Estimates, from a fitted model

For each compound: ML-estimated volume per atom [Å³ per atom]; ML-estimated T_m [kelvins]; ML-estimated formation enthalpy [eV/atom]; ML-estimated Young's modulus [GPa]
Sr2Hf3P3Ir4Rh3 = 17.2, 1974, -1.0, 200
CsTmMgTe3 = 36, 1426, -1.4, 31
Li2SnN2 = 10.0, 1422, -0.49, 220
KH7C10SBrN = 12.8, 571, -0.06, 12
NaAlPS4(SH) (space group P-1, no. 2) = 21, 717, -0.8, 32
K2CrSO4F3 = 14.6, 989, -2.4, 49
Tb2IrSi2 = 19.5, 2096, -1.0, 170
TlICl2 = 33, 428, -0.68, 15
Sc0.48Ta1.52N0.86 (space group P-31m, no. 162) = 13.9, 2518, -1.1, 310
Ce2Sn7Ir15 = 17.4, 1906, -0.40, 210
Sm2Mo3P15O15 = 16.0, 1298, -1.7, 100
SrEuSe2 = 30, 1951, -2.3, 71
ZnIn2P2H6O12 = 10.1, 1014, -1.8, 80
GdAl9Rh3 = 16.2, 1701, -0.73, 190
Hg0.94Zn0.06Se = 28, 1004, -0.25, 40
EuPt3 = 17.7, 2072, -0.76, 160
F8MnPb2 = 14.1, 776, -2.4, 47
SMoO5 = 14.2, 661, -1.6, 44
TaTlB2O6 = 13.4, 1339, -2.5, 77
NaFeCo2O5 = 10.2, 1577, -1.6, 160
In2Cu7Se6F8 = 17.0, 868, -1.2, 47
NbCoGe = 14.1, 1846, -0.50, 280
Yb4Pd7As6 (space group Im-3m) = 17.5, 1549, -0.9, 100
Ta3Cl7 (space group Cmce, no. 64) = 23, 952, -1.4, 45
Ba2Mg2OSe2F2 = 20, 1519, -2.9, 90
Ge7H5IBrNO2 = 18.9, 616, -0.46, 27
Hf3As3Pd4 = 16.6, 1705, -0.9, 140
AgMg2GaTe4 = 31, 1133, -0.66, 40
K4O6 = 17.9, 735, -1.1, 32
KErWO5 = 14.6, 1624, -2.8, 110
Sn0.09Ge0.91Te = 28, 824, -0.22, 50
CeGaCu4 (space group F-43m) = 15.5, 1180, -0.28, 110